Machine-learning estimates for real and hypothetical materials

When Pm-3n V3Sn(111) on F-43m GaAs(111)B is calculated with ML-r2SCAN+rVV10 with HSE06 band edges (remark: this method failed a lab check), the barrier height ΦBn is 0.89 eV.

When a TiAl₃(112) [I4/mmm]/AlGa₃N₄(010) [Cm] [wurtzite (11-20)] Schottky contact is calculated with ML-r2SCAN+rVV10 with HSE06 band edges (remark: this method failed a lab check), the barrier height ΦBn is 1.18 eV.